# Learned estimates of DFT results for materials that may not exist (not calculations)

Compound & Symmetry & Case & Functional & Remark & Result \\
\hline
CdTe(110)/AlGaN2(010) [wurtzite (10-10)] heterojunction, coincidence cell 2 & - & - & ML-r2SCAN+rVV10 with HSE06 band edges & - & barrier height for holes going from CdTe to AlGaN2 1.34 eV \\
I4/mcm Ta2Ni(110) on P4/mmm NbIr(101) & - & - & ML-r2SCAN+rVV10 & this method failed a lab check & work per unit area to separate the interface into two free surfaces 5.14 J/m2 \\
barium zinc cobalt fluoride (BaZnCoF7) & P21/c & (100) surface plane & an ML model of the study of adsorption in HSE06 (starting from r2SCAN+rVV10's structures) & - & E_ads of CO (HSE06) -0.17 eV \\
BaNiRhFe2 & P4/nmm & neutral Fe vacancy, Fe-rich & ML-DFT (r2SCAN) & - & defect formation energy 0.78 eV \\
titanium rhodium silicide (TiRhSi4) & F222 & - & ML-DFT (r2SCAN) & - & estimated E_gap 0.00 eV \\
SrO(100)/BaTiF6(11-20) heterojunction & - & - & ML-r2SCAN+rVV10 with HSE06 band edges & - & barrier height for holes going from SrO to BaTiF6 4.91 eV \\
rhombohedral MoS2(0001)/HfSe3(001) heterojunction & - & - & ML-r2SCAN+rVV10 with HSE06 band edges & - & barrier height for holes going from MoS2 to HfSe3 0.03 eV \\
intermetallic Zn9Ag(021) surface & Pmmm & - & ML-DFT (r2SCAN) & - & E_surf 0.70 J/m2 \\
magnesium calcium bismuth nitride (Mg3Ca3Bi2N2) & P63/mmc & - & ML-r2SCAN and r2SCAN+rVV10 & - & electronic contribution to the dielectric constant 9.8 \\
tantalum niobium oxide (Ta3NbO) & Cmcm & - & ML-DFT (r2SCAN) & - & bulk modulus B0 232 GPa \\
lithium gallium aluminum oxide (Li2GaAlO4) & Pmn21 & Si_Ga center & ML-hybrid DFT (HSE06) & further charges may be stable & ε(1+/0) − Ev 5.49 eV \\
intermetallic RhHfZr6 & P4/mmm & - & ML-DFT (r2SCAN) & - & estimated E_gap 0.00 eV \\